Machine-learning estimates, not calculations

We ran estimated r2SCAN+rVV10 on P63/mmc V2GaC(0001) on I41/amd YVO4(110) (remark: this method failed a lab check: work of separation) and found that its work of separation is 2.34 J m-2. When Pm-3m PaIr3(100) on Pnnm CrB4(101) is calculated with estimated r2SCAN+rVV10, the work of separation is 4.23 J m-2.